# Predictions of a model fitted to DFT for materials that may not exist (not simulated directly)

| compound | space group | theory | me* [mₑ] |
|---|---|---|---|
| Rb₂BaMgSb₂ | #115 | ML-r2SCAN+rVV10 | 0.233 |
| Cu₄Cr₂WTiO₁₂ | #166 | ML-r2SCAN+U | 1.79 |
| NiMn₅(PO₄)₆ | #146 | ML-r2SCAN+U | 2.14 |
| Ba₃Si₄P₆ | #11 | ML-r²SCAN | 0.46 |